Estimated by a model fitted to DFT

indium(III) phosphide, He interstitial migration, neutral charge state by ML-r²SCAN => migration barrier 0.84 eV
elemental silicon, Ti interstitial migration, 2+ charge state by ML-predicted r²SCAN => migration barrier 1.52 eV
rutile titania in P42/mnm, no. 136, diffusion of O-site F via O vacancies, 3+ charge state by estimated r²SCAN => migration barrier 1.1 eV
GeO2 in P3121, Mn migration by the interstitial mechanism, α-quartz, charge +1 by surrogate r²SCAN => migration barrier 0.3 eV
diamond-cubic carbon in Fd-3m, no. 227, diffusion of C-site Nb via C vacancies, neutral charge state by ML-HSE => migration barrier 9.27 eV
magnesia, C interstitial migration, 2- charge state by surrogate r²SCAN => migration barrier 2.1 eV
polar orthorhombic hafnium dioxide in Pca21, no. 29, Ag interstitial migration, 2+ charge state by ML-HSE => migration barrier 1.76 eV
garnet Y3Al5O12 in Ia-3d, no. 230, Cr interstitial migration, 3+ charge state by surrogate HSE => migration barrier 1.2 eV